Properties predicted by machine learning for possibly hypothetical materials.

Calculations on amorphous Bi39La31Ta30 oxide with ML-r2SCAN+rVV10 (remark: a learned potential made the glass) yield a material density of 7.71 g/cm^3.

Calculations on largely disordered CaMo/a-HfO2, with 2 interfacial O atoms per nm² with ML-r2SCAN meta-GGA (remark: a learned potential made the glass; this method failed a lab check) yield an EWF of 3.37 eV.

With an ML model of the study of a defect (r2SCAN+rVV10, against HSE06's band edges), we obtain for the point defect H_i in ordered Ga0.75Al0.25As (P-43m) (remark: further charges may be stable) a mid-gap defect formation energy in the most favourable chemical-potential limit of 2.18 eV.

With ML-DD-RSH-CAM, we obtain for the point defect Mg_Sc in Sc2PoS2 (Immm) (remark: further charges may be stable) an E(0/-) - E_VBM of 0.00 eV.

Calculations on In0.1875Al0.0625Ga0.75As/ZnSe0.8125Te0.1875 on Al0.375Ga0.625As(001) with ML-HSE06 + spin-orbit coupling (remark: this method failed a lab check) yield a conduction band offset ΔEc (positive if lower in In0.1875Al0.0625Ga0.75As) of 0.29 eV.

Calculations on Cs2AgAsO4 (P21/m) with ML-r2SCAN meta-GGA yield a hole mass of 3.3 m₀.

Calculations on Cu in dilute solid solution in Hf (P6/mmm) with ML-r2SCAN meta-GGA yield an enthalpy of dissolution of the solute from its elemental form of 0.66 eV.

With ML-r2SCAN meta-GGA, we obtain for a (01-12) slab of NiTcO3 (R-3) an IP of 5.01 eV.

Calculations on the neutral point defect v_V in DyVO4 (C2/m) (V-rich) with ML-r2SCAN meta-GGA yield a formation energy E_f of 13.06 eV.

With ML-r2SCAN meta-GGA, we obtain for K2UHS4I3O8 (P21) a clamped-ion permittivity ε∞ computed with the r2SCAN functional of 3.60.

Calculations on tetragonal Zr3Si(100) on cubic Co2MnSi(110) with ML-r2SCAN+rVV10 (remark: this method failed a lab check) yield an ideal work of separation (W_sep) of 3.66 J m-2.

With ML-r2SCAN meta-GGA, we obtain for Mn8Mg7ReSe8S8 (P1) a ΔEf of -1.16 eV per atom.

Calculations on Sr2CrO5 (C2/m) (carriers: holes) with ML-HSE06 with spin-orbit coupling where it matters, averaged at 300 K, over all directions yield an average hole effective mass (HSE06) of 2.47 m₀.

Calculations on the point defect Cu_i in SrZnPF (P4/nmm) (in the growth that favours it most) with ML-r2SCAN with HSE06 band edges (remark: further charges may be stable) yield a formation energy for EF in the middle of the band gap of 1.41 eV.

Calculations on CaAg2GeF8 (P2/m) with ML-r2SCAN meta-GGA yield an incompressibility of 38.7 GPa.

With ML-r2SCAN+rVV10, we obtain for AlHfOxNy glass (Al:Hf = 70:30, O:N = 86:14) (remark: a learned potential made the glass) an elastic modulus (E) of 163 GPa.

With ML-r2SCAN with HSE06 band edges, we obtain for ScAg on GaN(0001) (remark: this method failed a lab check) an n-type SBH of 0.91 eV.

With ML-r2SCAN meta-GGA, we obtain for GeSe (P-6m2) a shear elastic modulus of 19.0 GPa.

Calculations on the GaAsSb (Sb fraction 0.5)–Al0.3125Ga0.6875As0.9375Sb0.0625 heterointerface, (001) orientation, at the in-plane lattice constant of GaAs with ML-HSE06 + spin-orbit coupling (remark: this method failed a lab check) yield a valence band offset ΔEv (positive if lower in Al0.3125Ga0.6875As0.9375Sb0.0625) of 0.70 eV.

Calculations on bilayer HgTaSe3 with ML-r2SCAN+rVV10 (remark: this method failed a lab check) yield a work of adhesion (Wad) of 0.341 J m-2.

With ML-HSE06 hybrid DFT, we obtain for a (001) slab of Ba3PtS2 (Immm) (from the bulk band edges) an IP of 4.56 eV.

Calculations on amorphous Fe72Au28 with ML-r2SCAN meta-GGA (remark: a learned potential made the glass) yield a formation energy per atom (E_form) of 0.09 eV per atom.

Calculations on Mg3CdGe4As4P4 (Cc) with ML-r2SCAN+rVV10 yield an incompressibility of 68 GPa.

Calculations on K2Zn2AsPO8 (P-1) with ML-r2SCAN meta-GGA yield a me* of 0.52 m₀.

With ML-DD-RSH-CAM, we obtain for the point defect Mo_Tc in KTcO4 (I41/a) (remark: further charges may be stable) an E(+/0) - E_VBM of 3.24 eV.

Calculations on ZnAl2GeAs4 (P-42m) with ML-r2SCAN and HSE06 yield a total (electronic + ionic) dielectric constant of 11.9.

With ML-r2SCAN meta-GGA, we obtain for CaSn3 on a Si(110) substrate an interface energy of 0.56 J m-2.

Calculations on a (110) slab of KBaAlMoO6 (F-43m) (from the bulk band edges) with ML-HSE06 hybrid DFT yield an IP of 7.19 eV.

Calculations on P vacancy in Mg3Al6SiGe2As8P4 (P-1) with ML-r2SCAN+rVV10 with HSE06 band edges (remark: further charges may be stable) yield an E(+/0) - E_VBM of 0.91 eV.

With ML-r2SCAN+rVV10, we obtain for Fm-3m SrS(100) on P63/m LaBr3(10-11) (remark: this method failed a lab check) an ideal work of separation (W_sep) of 0.33 J m-2.

With ML-r2SCAN+rVV10 with HSE06 band edges, we obtain for an α-Ti3SiC2(0001)/cubic GaAs(110) Schottky contact (remark: this method failed a lab check) an n-type SBH of 0.47 eV.

Calculations on AlAs0.875Sb0.125/GaAs0.6875Sb0.3125 on GaAs0.5P0.5(110) with ML-HSE06 + spin-orbit coupling (remark: this method failed a lab check) yield a valence band offset ΔEv (positive if lower in GaAs0.6875Sb0.3125) of -0.80 eV.